Machine-learning estimates for known or invented materials (not simulated directly).

When the point defect Mg_Sr in Sr2MgSi2O7 (distrontium magnesium disilicate) (C2/c, No. 15) is calculated with ML-r2SCAN with HSE06 band edges (remark: further charges may be stable), the transition level above valence band (0/-1) is 6.06 eV.

We ran ML-r2SCAN with HSE06 band edges on Ag vacancy in AgKHgGeS4 (I-4) (remark: further charges may be stable) and found that its transition level above valence band (0/-1) is 0.14 eV.